Machine-learning estimates for real and hypothetical materials.

When KCoF4 (space group No. 63) is calculated with ML-r²SCAN+U, the compression modulus is 44.7 GPa.
When Hf6Al4Ir7Rh2 (space group P3) is calculated with ML-r2SCAN, the compression modulus is 209 GPa.